Machine-learning estimates, not calculations

At the ML-predicted r2SCAN level, substitutional F on the Si sublattice diffusing with a Si vacancy carrying total charge +1 in SiC [F-43m] (3C) shows a migration barrier of 6.93 eV.
According to surrogate HSE06, Sc occupying one Si site adjacent to C substituting for O in α-quartz SiO2 has a neutral binding energy of 2.56 eV.
At the ML-r2SCAN level, Ga-site Li with an adjacent Ga vacancy, q = -5 in GaN (wurtzite) shows a migration enthalpy of 1.87 eV.
According to surrogate HSE06, interstitial Hf in the +1 charge state in Si2N2O [Cmc21] (orthorhombic) has a migration enthalpy of 1.11 eV.
At the ML-estimated HSE06 level, the nearest-neighbour pair of Ag on the Hf sublattice and the Sr-on-Hf substitution in monoclinic HfO2 shows a binding energy (attraction positive) for Ag_Hf(-1) + Sr_Hf(0) → Ag_Hf–Sr_Hf(-1) of 1.32 eV.
At the surrogate HSE06 level, Sr on interstitial sites in the +2 charge state in α-Al2O3 shows a long-range migration barrier of 3.03 eV.
According to estimated HSE06, a nearest-neighbor pair of a Lu_Si substitution and substitutional Ge on the Si sublattice in β-Si3N4 has an association energy for Ge_Si(0) + Lu_Si(0) → Ge_Si–Lu_Si(0) of 0.05 eV.
At the ML-estimated HSE06 level, N on the O sublattice and one Nb atom in place of a host Ga atom on neighbouring sites in β-Ga2O3 (remark: shallow levels aren't counted) shows a +1/0 thermodynamic level below the CBM of 0.61 eV.
According to estimated HSE06, a single Li atom replacing Zn directly beside Hf on the Zn sublattice in wurtzite ZnO [P63mc] has a binding energy, neutral complex from neutral partners of 3.51 eV.
At the surrogate r2SCAN level, Br on interstitial sites in charge state -1 in WSe2 (bulk 2H) shows an activation energy for migration of 1.24 eV.
At the ML-estimated HSE06 level, scandium in place of one gallium atom paired with interstitial fluorine in ZB GaAs (remark: shallow levels aren't counted) shows a transition level above valence band (+1/-1) of 0.2 eV.
At the surrogate HSE06 level, Al at an In site next to As replacing an In atom in c-In2O3 shows a binding energy (positive if they attract) (Al_In(0) + As_In(0) → Al_In–As_In(0)) of 0.13 eV.
At the ML-r2SCAN level, Au-site Nb with an adjacent Au vacancy in fcc Au shows a kinetic barrier to long-range diffusion of 0.98 eV.
According to ML-estimated HSE06, the interstitial Mn atom in charge state +2 in rutile GeO2 has an activation energy for migration of 0.5 eV.
At the ML-estimated HSE06 level, Sn on Zn moving with a neighbouring V_Zn [-2] in ZnSe [F-43m] (zinc-blende) shows a migration barrier of 1.65 eV.
At the estimated HSE06 level, Al substituting for Sn adjacent to substitutional Ti on the Sn site in rutile SnO2 (remark: shallow levels aren't counted) shows a transition level above valence band (+1/0) of 0.55 eV.
According to estimated HSE06, Hf on B's site next to W on B's site in BN [F-43m] (remark: shallow levels aren't counted) has a transition level for +3/+2 relative to the VBM of 1.73 eV.
According to ML-predicted r2SCAN, Au migration by the interstitial mechanism in ZrO2 [P21/c] (monoclinic, charge +1) has a rate-limiting migration barrier of 2.34 eV.
According to surrogate HSE, the complex formed by interstitial vanadium and a Sc atom occupying an Al lattice site in aluminum nitride has a complex binding energy (positive = bound) for (Sc_Al-vanadiumᵢ)⁰ from Sc_Al⁰ + vanadiumᵢ⁰ of 0.64 eV.
According to estimated HSE06, B on Ge's site next to interstitial Co in zinc-blende SiGe (an ordered alloy) has a binding energy (positive if they attract) (B_Ge(-1) + Co_i(+1) → B_Ge–Co_i(0)) of 0.48 eV.
According to surrogate HSE06, magnesium at a hafnium site beside substitutional boron on the hafnium sublattice in HfZrO4 [Pc] (an ordered alloy) has a neutral-state association energy of 1.63 eV.
According to surrogate HSE06, Ag on Zn's site next to Hf on Zn's site in zinc-blende ZnS [F-43m] has a binding energy, neutral complex from neutral partners of 2.57 eV.
At the estimated HSE06 level, one B atom in place of a host Mo atom paired with a single N interstitial at nearest-neighbour distance in bulk 2H-MoS2 shows a stabilization energy of the pair in B_Mo(-2) + N_i(0) → B_Mo–N_i(-2) of 1.85 eV.
According to ML-predicted HSE06, Se at a site normally held by Si and an interstitial Cr atom side by side in silicon (remark: shallow levels aren't counted) has a thermodynamic charge transition level (+2/+1) from the valence band of 0.23 eV.
At the ML-predicted HSE06 level, the vanadium interstitial complexed with S on a lattice site in diamond-cubic germanium [Fd3̄m] shows an association energy (energy released on pairing) for S_Ge⁰ + vanadiumᵢ⁰ → (S_Ge-vanadiumᵢ)⁰ of 1.42 eV.
At the ML-r2SCAN level, the Zr_C–V_C complex with charge -2 in diamond shows a rate-limiting migration barrier of 8.57 eV.
According to ML-predicted r2SCAN, Pd_int, q = +3 in YF3 [Pnma] (orthorhombic) has a rate-limiting migration barrier of 2.01 eV.